## amorphous Ba2Dy2O5 on Ge
ML-r²SCAN with hybrid band edges results
remark: a learned potential made the glass; this method failed a lab check; 4f levels left out
conduction band offset (barrier for electrons): 2.1 eV